Li7Ca8AtH22 (P31m); ML-HSE06; estimated energy band gap: 3.69 eV
Mn2Ga2IrSO11 (P2_1); ML-HSE06; estimated energy band gap: 1.33 eV